Rough figures, taken from calculations and perturbed at random.

If you need the migration barrier (in all three dimensions) for Niᵢ migration in 3C-SiC (q=0), approximate DFT-r2SCAN gives about 2.4 eV.
With exchange and correlation described by approximate DFT-HSE06, the binding energy (positive if they attract) (Al_Ti(-1) + Nb_Ti(+1) → Al_Ti–Nb_Ti(0)) for the aluminum-niobium pair (Al(Ti)–Nb(Ti)) in rutile TiO₂ (remark: sensitive to the host's soft mode) is about 0.13 eV.
For ScNi₂ (110)/In₂O₃ (110) (remark: this method failed a lab check: work of separation), the work of separation expected from approximate r²SCAN+rVV10 is about 3.90 J/m².
For magnesium in iridium at 850 K, the approximate DFT-r2SCAN free energy of segregation to grain boundaries is -0.39 eV.
The approximate DFT-r2SCAN data give the energy relative to the main interface site (in place of Si, in the sixth atomic layer of Si0.25Ge0.75) for substitutional Sb on Ge or Si sites at the Ge/Si₀.₂₅Ge₀.₇₅(001) interface (2D concentration of 1.59×10¹⁴ atoms per cm²) (remark: the alloy is an ordered stand-in) as about 0.04 eV.
The top of the highest hop in which the guest moves that approximate DFT-r2SCAN assigns to tantalum-vacancy-assisted migration of tantalum-site ruthenium in WC-type TaN (remark: 2 of the search's elastic bands or relaxations gave no result, which could hide a lower path) is about 3.32 eV.
In the approximate DFT-r2SCAN description of Se substituting for Ge or Si at the Ge/Si(001) heterointerface (2D concentration of 0.84×10¹⁴ atoms per cm²), the segregation energy (from the interior of Si) is 0.0 eV.
The approximate DFT-r2SCAN data give the segregation energy at the deepest site for Te in Pt at 450 K as about -1.0 eV.
The top of the highest hop in which the guest moves obtained with approximate DFT-r2SCAN for aluminum-vacancy-assisted migration of aluminum-site scandium in corundum Al₂O₃ (q=-3) is 2.05 eV.
[approximate r²SCAN+rVV10 with HSE06 band edges] The valence offset (film less substrate) for P4/nmm BiOBr(001) on F-43m VFeSb(110) is -2.41 eV.
